Machine-learning estimates for possibly hypothetical materials.

ZnTe/Zn₀.₀₆₂₅Cd₀.₉₃₇₅Se, (110) orientation, at the in-plane lattice constant of GaSb by ML-HSE06 with spin–orbit coupling (remark: this method failed a lab check) -> CBO (Zn₀.₀₆₂₅Cd₀.₉₃₇₅Se − ZnTe) -1.35 eV
LaSeF in P6₃/mmc, Sc_{La}, at the defect's most favorable μ limit by ML-r2SCAN with HSE06 band edges (remark: further charges may be stable) -> E_form (EF at midgap) 1.61 eV
Th2SiTcRu4 in P4/mbm by ML-r2SCAN -> electrical resistivity at 300 K 59 micro-ohm cm
Ni4PdN in C2/c by ML-r2SCAN -> shear modulus 63 GPa
amorphous Si₀.₇₇Zr₀.₂₃O₀.₂₈₆N₁.₁₄₃ by ML-r2SCAN+rVV10 (remark: a learned potential made the glass) -> material density 3.64 g/cm³
Ni₂TeWO₈ in P1̄, migration of the Ni vacancy, ion charge: 2, path: the easiest by ML-r2SCAN on a learned potential's paths -> E_mig 1.82 eV
Ta₂N (0001) on top of SrGa₂Te₄ (010) by ML-r2SCAN+rVV10 with HSE06 band edges (remark: this method failed a lab check) -> Schottky barrier to the conduction band -0.24 eV
SnLaS₃ in R3̄, Mg_{Sn} by ML-HSE06 (remark: further charges may be stable) -> ε(+1/0) − Ev 0.30 eV
Ca4W2N in I41/amd by ML-r2SCAN -> incompressibility 54 GPa
TiSi₂ (010) (Cmcm) on top of BaWO₄ (001) by ML-r2SCAN+rVV10 with HSE06 band edges (remark: this method failed a lab check) -> Schottky barrier to the conduction band 1.21 eV
SrRh₂O₄ in I4₁/amd by ML-r2SCAN+U -> incompressibility 137 GPa
Ta(110) on BaF2(111) (fluorite structure) by ML-r2SCAN+rVV10 with HSE06 band edges -> Schottky barrier to the conduction band 2.36 eV
β-AlIn₀.₅Ga₀.₅O₃/β-Al₁.₅In₀.₂₅Ga₀.₂₅O₃, (001) orientation, at the in-plane lattice constant of β-Al₁.₂₅In₀.₂₅Ga₀.₅O₃ by an ML model of a dielectric-dependent hybrid with spin–orbit coupling (remark: this method failed a lab check) -> CBO (β-Al₁.₅In₀.₂₅Ga₀.₂₅O₃ − β-AlIn₀.₅Ga₀.₅O₃) 0.81 eV
GaAs0.4375Sb0.5625/In0.75Al0.25P on InP(001) by ML-HSE06 with spin–orbit coupling (remark: this method failed a lab check) -> VBO (GaAs₀.₄₃₇₅Sb₀.₅₆₂₅ − In₀.₇₅Al₀.₂₅P) 0.93 eV
Ba₃Cr₂Ge₃O₁₂ in Ia3̄d by ML-r2SCAN+rVV10 -> ΔEf -2.51 eV atom⁻¹
Zn8Te2Se5S in P3m1 by ML-HSE06 -> electronic contribution to the dielectric constant 6.25